# Properties predicted by machine learning for real and hypothetical materials (not first-principles results)

* 1L-PdS₂/Co (10-10) interface: ML-r²SCAN+rVV10 work of separation without relaxation 2.86 J/m²